the Ag$_{2}$Cr$_{2}$GeSe$_{6}$(0 1 0) surface in C2/m (from the bulk band edges) was studied in ML-r2SCAN meta-GGA, where its ionization potential equals 5.66 eV.
Within ML-HSE06 + spin-orbit coupling, the In$_{0.875}$Ga$_{0.125}$As/In$_{0.0625}$Al$_{0.9375}$Sb interface (substrate: InAs(001)) (remark: this method failed a lab check) is found to have a hole barrier from the first layer into the second of -0.26 eV.